amorphous Ge19Ga11S70 by ML-HSE06 (remark: a learned potential made the glass) => predicted gap without tail states 2.78 eV
amorphous GeScON (21.7 at.% Ge, 15.1 at.% Sc, 57.5 at.% O and 5.7 at.% N) by ML-HSE06 (remark: a learned potential made the glass) => predicted gap with tail states 4.28 eV
amorphous aluminum niobium lanthanum silicon oxide (Al0.54Nb0.26La0.14Si0.06O1.79) by ML-r2SCAN (remark: a learned potential made the glass) => predicted gap with tail states 3.52 eV
amorphous As oxynitride with 20% N by ML-r2SCAN (remark: a learned potential made the glass) => predicted gap with tail states 2.56 eV
amorphous aluminum silicon scandium oxide (Al0.49Si0.42Sc0.09O1.71) by ML-HSE06 (remark: a learned potential made the glass) => predicted gap with tail states 5.62 eV
amorphous Sm57Ga43 oxynitride with 32% N by ML-r2SCAN (remark: a learned potential made the glass) => predicted gap with tail states 2.68 eV
amorphous silicon aluminum lanthanum oxide (Si0.67Al0.22La0.11O1.835) by ML-r2SCAN (remark: a learned potential made the glass) => predicted gap with tail states 4.37 eV
amorphous silicon yttrium scandium oxide (Si0.47Y0.29Sc0.24O1.735) by ML-r2SCAN (remark: a learned potential made the glass) => predicted gap with tail states 4.50 eV
amorphous Te-Si-Se-Sb (17 at.% Si, 14 at.% Se and 12 at.% Sb, balance Te) by ML-HSE06 (remark: a learned potential made the glass) => predicted gap without tail states 1.63 eV
amorphous Ge27Si5Te39Se29 by ML-r2SCAN+D3 (remark: a learned potential made the glass) => predicted gap without tail states 1.16 eV
amorphous Te-Si-Sb (34 at.% Si and 20 at.% Sb, balance Te) by ML-HSE06 (remark: a learned potential made the glass) => predicted gap without tail states 1.50 eV
amorphous aluminum silicon tantalum oxide (Al0.55Si0.24Ta0.21O1.83) by ML-HSE06 (remark: a learned potential made the glass) => predicted gap with tail states 5.06 eV
amorphous Sb28Ga15As17Se40 by ML-HSE06 (remark: a learned potential made the glass) => predicted gap without tail states 1.68 eV
amorphous Se-S-Si (21 at.% S and 14 at.% Si, balance Se) by ML-r2SCAN+D3 (remark: a learned potential made the glass) => predicted gap without tail states 1.95 eV
amorphous Te-As-Ga-Se (33 at.% As, 19 at.% Ga and 9 at.% Se, balance Te) by ML-r2SCAN+D3 (remark: a learned potential made the glass) => predicted gap without tail states 1.18 eV
amorphous Si53Y47 oxynitride with 40% N by ML-HSE06 (remark: a learned potential made the glass) => predicted gap with tail states 4.26 eV
amorphous Al55La28Ti10Sb7 oxide by ML-HSE06 (remark: a learned potential made the glass) => predicted gap with tail states 4.85 eV
amorphous Se-As-Ge-Ga (32 at.% As, 12 at.% Ge and 10 at.% Ga, balance Se) by ML-r2SCAN+D3 (remark: a learned potential made the glass) => predicted gap without tail states 1.56 eV
amorphous strontium aluminum silicon oxide (Sr0.43Al0.35Si0.22O1.395) by ML-r2SCAN (remark: a learned potential made the glass) => predicted gap with tail states 4.00 eV
amorphous SiTaON (22.5 at.% Si, 10.6 at.% Ta, 57.5 at.% O and 9.4 at.% N) by ML-HSE06 (remark: a learned potential made the glass) => predicted gap with tail states 3.80 eV
amorphous Te-Ge-Sb-Se (17 at.% Ge, 17 at.% Sb and 17 at.% Se, balance Te) by ML-HSE06 (remark: a learned potential made the glass) => predicted gap without tail states 1.41 eV
amorphous LaMgON (25.3 at.% La, 20.7 at.% Mg, 44.8 at.% O and 9.2 at.% N) by ML-HSE06 (remark: a learned potential made the glass) => predicted gap with tail states 3.29 eV
amorphous aluminum silicon magnesium lanthanum oxide (Al0.3Si0.29Mg0.27La0.14O1.51) by ML-r2SCAN (remark: a learned potential made the glass) => predicted gap with tail states 4.23 eV
amorphous Al67Y33 oxide by ML-r2SCAN (remark: a learned potential made the glass) => predicted gap with tail states 4.23 eV